Neural-network predictions for possibly hypothetical materials (not simulated directly)

- Ge17Se36Sn (#187): ML-hybrid DFT (HSE06) predicted band gap 0.74 eV
- Ba2GaNaSe4 (#62): ML-GW (G₀W₀@r2SCAN) predicted band gap 3.72 eV
- KMg4Sb3 (#123): ML-hybrid DFT (HSE06) predicted band gap 1.26 eV
- GeO72Pt3Sr24Ti20 (#156): ML-hybrid DFT (HSE06) predicted band gap 3.33 eV
- zirconium(IV) nitride (Zr3N4) (#166): ML-DD-r2SCANH with spin-orbit coupling predicted band gap 1.94 eV
- AgBaLuTe3 (#11): ML-hybrid DFT (HSE06) predicted band gap 1.22 eV
- AuBi2Pd2Pt (#164): ML-hybrid DFT (HSE06) predicted band gap 0.00 eV
- Al4In6Ge5Pd3S14 (P-1): ML-hybrid DFT (HSE06) predicted band gap 0.94 eV
- HgMg3P3Si21 (#43): ML-hybrid DFT (HSE06) predicted band gap 0.00 eV
- F7GaRaSr (#13): ML-hybrid DFT (HSE06) predicted band gap 8.28 eV
- Bi3Ni4SbTa4 (#47): ML-hybrid DFT (HSE06) predicted band gap 0.00 eV
- F8Mg3Na (#8): ML-hybrid DFT (HSE06) predicted band gap 3.16 eV
- AlFeH6Li (#82): ML-hybrid DFT (HSE06) predicted band gap 3.51 eV
- Cr7FeN8 (#10): ML-hybrid DFT (HSE06) predicted band gap 0.63 eV
- NaAgC5O5·2H2O (#57): ML-hybrid DFT (HSE06) predicted band gap 2.67 eV
- Ga2O7RaSb2 (#155): ML-hybrid DFT (HSE06) predicted band gap 4.44 eV
- CsH13C21N8O6 (Amm2): ML-hybrid DFT (HSE06) predicted band gap 2.50 eV
- GeLi2Zn (#194): ML-hybrid DFT (HSE06) predicted band gap 0.00 eV
- Bi2La5Si2 (#64): ML-hybrid DFT (HSE06) predicted band gap 0.00 eV
- Bi2Te (#164): ML-hybrid DFT (HSE06) predicted band gap 0.00 eV
- Hf4K12S3Se13Sn2 (#62): ML-hybrid DFT (HSE06) predicted band gap 2.65 eV
- NaRuO(NbO4) (C2/c): ML-hybrid DFT (HSE06) predicted band gap 1.53 eV
- FrZnBi12B7P2O35 (P-1): ML-hybrid DFT (HSE06) predicted band gap 4.28 eV
- H2INaS (#51): ML-hybrid DFT (HSE06) predicted band gap 4.91 eV
- KN2NaO6 (#122): ML-hybrid DFT (HSE06) predicted band gap 5.54 eV
- C8H18N2NiS2 (Pc): ML-hybrid DFT (HSE06) predicted band gap 3.79 eV
- Fe4O24Pd4Ta3V (#163): ML-hybrid DFT (HSE06) predicted band gap 2.41 eV
- Ni2RhPd4Sb3 (P-4m2): ML-hybrid DFT (HSE06) predicted band gap 0.00 eV
- LaNb3Se6 (#193): ML-hybrid DFT (HSE06) predicted band gap 0.75 eV
- Hf7Pd8Sn4Sb4 (I-4m2): ML-hybrid DFT (HSE06) predicted band gap 0.65 eV
- C7H7ClN4O (P-1): ML-GW (G₀W₀@HSE06) predicted band gap 5.50 eV
- BeCa2Mg3P4 (#12): ML-evGW0 predicted band gap 2.27 eV